These calculated values have been blurred a little, so none is exact.

With exchange and correlation described by approximate HSE06, the metastable transition level below conduction band (+2/+1) for the magnesium–phosphorus complex ($\mathrm{Mg_{Ga}}$–$\mathrm{P_{N}}$) in gallium(III) nitride (remark: Mg_Ga–P_N can rearrange into a lower defect) is 2.6 eV.
Approximate HSE06 predicts the metastable transition level below conduction band (-1/-2) for the aluminum–gallium complex ($\mathrm{Al_{Zr}}$–$\mathrm{Ga_{Zr}}$) in monoclinic zirconium oxide (P2$_1$/c) to be about 4.04 eV.
For the metastable transition level below conduction band (-2/-3) for the gallium–magnesium complex ($\mathrm{Ga_{Zr}}$–$\mathrm{Mg_{Zr}}$) in m-zirconium oxide, the approximate HSE06 value is 3.1 eV.
For N on O's site next to interstitial H in cubic Sc2O3 (Ia-3), the approximate HSE06 metastable transition level below conduction band (+3/+2) is 4.61 eV.
This section concerns the fluorine–vacancy complex ($\mathrm{F_{O}}$–$\mathrm{V_{O}}$) in alpha-quartz germanium oxide, whose metastable transition level below conduction band (+1/0) in approximate HSE06 is about 1.31 eV.
Turning to the calcium–hydrogen complex ($\mathrm{Ca_{Hf}}$–$\mathrm{H_{i}}$) in monoclinic hafnium dioxide, the approximate HSE06 metastable transition level below conduction band (-2/-3) amounts to about 2.29 eV.
The approximate HSE06 prediction for the metastable transition level below conduction band (+1/0) of the silicon–vacancy complex ($\mathrm{Si_{Ga}}$–$\mathrm{V_{Ga}}$) in β-gallia (C2/m) (remark: the host may rearrange around Si_Ga–v_Ga(+1); Si_Ga–v_Ga can rearrange into a lower defect) is about 2.36 eV.
For reference, the approximate HSE06 metastable transition level below conduction band (+5/+4) for the nitrogen–tin complex ($\mathrm{N_{O}}$–$\mathrm{Sn_{In}}$) in bixbyite indium sesquioxide (Ia-3) (remark: N_O–Sn_In(+5) has rearranged away from the named sites; the host may rearrange around N_O–Sn_In(+5); N_O–Sn_In(+5) may not be converged) is 1.87 eV.
Modelling the boron–germanium complex ($\mathrm{B_{Al}}$–$\mathrm{Ge_{Al}}$) in aluminium nitride with approximate HSE06, one finds that the metastable transition level below conduction band (0/-1) is 2.47 eV.
We consider the vacancy–hydrogen complex ($\mathrm{V_{Si}}$–$\mathrm{H_{i}}$) in beta-trisilicon tetranitride, for which the approximate HSE06 metastable transition level below conduction band (-2/-3) is 3.43 eV.
If you need the metastable transition level below conduction band (-3/-4) for the zinc–vacancy complex ($\mathrm{Zn_{In}}$–$\mathrm{V_{In}}$) in bixbyite indium sesquioxide (Ia-3) (remark: Zn_In–v_In(-4) may not be converged), approximate HSE06 gives about -0.23 eV.
The predicted metastable transition level below conduction band (-1/-2) for the yttrium–copper complex ($\mathrm{Y_{Hf}}$–$\mathrm{Cu_{i}}$) in monoclinic hafnium dioxide, using approximate HSE06, is 1.2 eV.
According to approximate HSE06, the metastable transition level below conduction band (+7/+6) for the molybdenum–nitrogen complex ($\mathrm{Mo_{In}}$–$\mathrm{N_{O}}$) in c-indium sesquioxide (remark: the host may rearrange around Mo_In–N_O(+7); Mo_In–N_O(+7) may not be converged) equals about 2.06 eV.
The table lists the approximate HSE06 metastable transition level below conduction band (0/-1) for the fluorine–fluorine complex ($\mathrm{F_{i}}$–$\mathrm{F_{i}}$) in monoclinic zirconium oxide (P2$_1$/c) (remark: the host may rearrange around F_i–F_i(0)) as 2.58 eV.
Going by approximate HSE06, the metastable transition level below conduction band (+2/+1) for the carbon–tungsten complex ($\mathrm{C_{O}}$–$\mathrm{W_{In}}$) in bixbyite indium sesquioxide (remark: a level of C_O–W_In may be missing) should be 1.31 eV.
The approximate HSE06 prediction for the metastable transition level below conduction band (-3/-4) of the carbon–silicon complex ($\mathrm{C_{O}}$–$\mathrm{Si_{Hf}}$) in o-hafnium dioxide (Pca2$_1$) (remark: some electrons of C_O–Si_Hf(-4) may be the host's own) is 1.01 eV.
